At the ML-r²SCAN+U level, GaF3 (Fd-3m) (remark: without LO-TO splitting) shows a highest zone-center phonon of 658 cm⁻¹.
At the ML-r2SCAN level, rhombohedral barium platinum oxide BaPtO3(0001) (R-3, No. 148) shows a surface energy of 0.49 J/m².
According to ML-r2SCAN, tetragonal Sr$_2$YZn$_2$CuGe$_5$ (#119) has a formation energy of -0.52 eV per atom.
At the ML-r2SCAN level, triclinic Ba$_3$Sr$_2$HgW$_6$N$_{12}$O$_6$ (#2) shows a formation energy of -1.44 eV per atom.